Read every value below as a machine-learned estimate of what the stated method would give, not as a calculation or measurement. Some random noise has been added.

Result for the Pb(111)/YF3(111) (β-YF3 structure) interface after the addition of C at 0.91 monolayer coverage (remark: not checked against measurements), estimated r2SCAN level, interfacial work of separation (both surfaces relaxed, impurity retained by the one that binds it more strongly): 0.06 J/m2.
Estimated HSE06 predicts the binding energy (cost of moving the two defects far apart, all species neutral) for a defect pair in GaP (F-43m) with O on the P sublattice next to Be occupying one Ga site to be about 2.2 eV.
System: Mo2N(001) (anti-anatase structure) coated with Mo(110), with an amount of C equivalent to 3/4 ML at the boundary (remark: not checked against measurements); functional: estimated r2SCAN; work of adhesion (energy per area to part the interface into relaxed surfaces, leaving the impurity where the energy is lower): about 2.6 J/m2.
Estimated r2SCAN+rVV10 puts the relaxed interfacial work of separation for the Cu(001)/Ta3N5(110) (pseudobrookite structure) junction incorporating C at 7.1 atoms per nm² (remark: this method failed its lab check) at 1.20 J/m2.
The estimated HSE06 number for the association energy (energy released on pairing, with all species neutral) of In2O3 with the Nb-on-In substitution sitting right next to the Pt interstitial is 0.77 eV.
Within the estimated r2SCAN+rVV10 approximation, the relaxed interfacial work of separation for the Bi(0001)/LaScO3(010) (orthorhombic perovskite structure) interface with an amount of H equivalent to 1.14 ML (remark: this method failed a lab check: a work of adhesion's change between two substrates) takes the value 0.4 J/m2.
Density functional theory with estimated HSE06 puts the pair binding energy (energy of the isolated neutral defects minus that of the neutral pair) for In2O3 with Bi substituting for O sitting right next to the Hf-on-In substitution at about 0.05 eV.
The estimated HSE06 number for the incremental binding energy (separate cluster and interstitial minus the combined complex, all neutral) of a vacant site bordered by one Bi in substitutional positions in Si (Fd-3m) after capturing the vanadium interstitial is 2.6 eV.
For reference, the estimated HSE06 interstitial trapping energy (energy before capture minus energy after, neutral charge states throughout) for the complex formed when Au at an interstitial site joins the vacancy-centred Zn3V cluster in Ge (Fd-3m) is about 3.8 eV.
Evaluating the pairwise binding energy for substitutional Ag on the Ge site paired with the Mn_Ge substitutional defect at nearest-neighbour distance in Ge (remark: all defects neutral) with estimated HSE06 gives about 0.34 eV.
Q: What is the estimated HSE06 pairing energy (isolated neutral defects minus neutral pair, positive if bound) for the nearest-neighbour pair of an extra vanadium atom between lattice sites and the Ru_i defect in SiGe? A: 0.6 eV.
Note that the estimated HSE06 neutral-pair binding energy (positive when the pair is more stable than its separate neutral parts) for Ti on the Si sublattice as a nearest neighbour of one In atom in place of a host Si atom in silicon is -0.2 eV.
The value we adopt for the estimated r2SCAN work of separation after relaxation of a layer of NiAl(110) on a substrate of CuAl2-type Ni2B(112) with 3.5 atoms/nm² of N sandwiched between them (remark: not checked against measurements) is about 2.36 J/m².
The estimated HSE06 prediction for the interstitial trapping energy (energy before capture minus energy after, neutral charge states throughout) of Ge containing a single Ag interstitial attached to a complex of one vacancy and four As on adjoining lattice sites is about 2.8 eV.
Question: For the Y(0001)/YF3(010) (β-YF3 structure) interface with 1/2 ML of B (remark: not checked against measurements), what is the impurity-modified work of separation in estimated r2SCAN? Answer: about 0.8 J/m2.
